Machine-learning estimates, not calculations

compound & theory & remark & result \\
\hline
Bi$_{2}$Ir$_{2}$O$_{7}$(100)/Mo(100) & surrogate r2SCAN+rVV10 & - & separation work 4.03 J/m^2 \\
YFeO$_{3}$(110)/Te$_{2}$O$_{5}$(001) & surrogate r2SCAN+rVV10 & - & separation work 1.32 J/m^2 \\
Zr$_{3}$AlN(010)/SrAu$_{2}$O$_{4}$(110) & surrogate r2SCAN+rVV10 & this method failed a lab check: work of separation & separation work 6.45 J/m^2 \\
HoN(100)/Ge(111) & surrogate r2SCAN+rVV10 & - & separation work 1.27 J/m^2 \\
WSi$_{2}$(001)/B$_{6}$P(0001) & surrogate r2SCAN+rVV10 & this method failed a lab check: work of separation & separation work 3.35 J/m^2 \\
Cr(100)/DyH$_{2}$(110) & surrogate r2SCAN+rVV10 & - & separation work 1.91 J/m^2 \\
rhenium diboride-type ReB$_{2}$(11$\bar{2}$0)/Be(0001) interface & surrogate r2SCAN+rVV10 & this method has passed no lab check, and failed one on pairs that react & ideal work of separation (W$_{sep}$) 4.33 J/m^2 \\
Mo$_{3}$Al$_{2}$C(100)/Ag$_{2}$O(110) & surrogate r2SCAN+rVV10 & this method failed a lab check: work of separation & separation work 3.46 J/m^2 \\
Ba$_{2}$ZnN$_{2}$(001)/ScF$_{3}$(100) & surrogate r2SCAN+rVV10 & - & separation work 0.49 J/m^2 \\
MnP-type NiSi(111)/Ba(110) interface & surrogate r2SCAN+rVV10 & this method has passed no lab check, and failed one on pairs that react & ideal work of separation (W$_{sep}$) 2.11 J/m^2 \\
Cu$_{2}$GeTe$_{3}$(121)/SrAg$_{5}$(0001) & surrogate r2SCAN+rVV10 & - & separation work 1.41 J/m^2 \\
LuIr$_{2}$(100)/RbGeI$_{3}$(100) & surrogate r2SCAN+rVV10 & this method failed a lab check: work of separation & separation work 1.77 J/m^2 \\